These calculated values have been blurred a little, so none is exact.

Next is the H interstitial at the interface between GaP and the Si(001) substrate (1.69×10¹⁴ per cm²), where approximate r2SCAN meta-GGA puts the ΔE_seg (bulk Si → interface) at 0.0 eV.
The approximate HSE06 hybrid DFT result for the dopant energy at the interface relative to that in bulk Al0.5Ga0.5As of Fe in place of Al or Ga at the interface of Al0.5Ga0.5As on GaAs(001) (1.56×10¹⁴ per cm²) is about 0.0 eV.
When GaP on Si(001) with Ge incorporated on Si sites at the interface (1.69×10¹⁴ per cm²) is treated with approximate HSE06 hybrid DFT, the ΔE_seg (bulk Si → interface) is -0.06 eV.
For Sc substituting for Al or Ga at the Al0.25Ga0.75As/GaAs(001) interface (0.78×10¹⁴ per cm²), the approximate r2SCAN meta-GGA dopant energy at the interface relative to that in bulk Al0.25Ga0.75As is 0.01 eV.
Within approximate r2SCAN meta-GGA, the ΔE_seg (bulk Si → interface) for GaP on Si(001) with Zn incorporated on Si sites at the interface (0.84×10¹⁴ per cm²) comes to -1.33 eV.
For the ΔE_seg (bulk Si → interface) for the Cl interstitial at the interface between Si0.5Ge0.5 and the Si(111) substrate (0.65×10¹⁴ per cm²) (remark: the alloy is an ordered stand-in), the approximate r2SCAN meta-GGA value is about -0.37 eV.
